Values estimated by a neural network for real and hypothetical materials:

ML-r²SCAN run on SnZnF6 (R-3) finished: hole effective mass mh* = 3.3 m_0
ML-r²SCAN+U run on Mg4NiMn2FeO8 (I4/mmm) finished: hole effective mass mh* = 4.1 m_0
ML-r²SCAN+U run on Ba2GdCrNiSbO9 (P21/c) finished: hole effective mass mh* = 5.3 m_0
ML-r²SCAN run on lanthanum hafnium oxide La2Hf2O7 (Fd-3m) finished: hole effective mass mh* = 1.79 m_0
ML-r²SCAN run on yttrium erbium niobium oxide YErNbO5 (P2/c) finished: hole effective mass mh* = 4.0 m_0
ML-r²SCAN run on Sr6Nb2FeCoN8 (P3) finished: hole effective mass mh* = 6.8 m_0
ML-r²SCAN+rVV10 run on Al2SbP (P-4m2) finished: hole effective mass mh* = 0.39 m_0
ML-r²SCAN run on Sr3H5F (Cmcm) finished: hole effective mass mh* = 0.82 m_0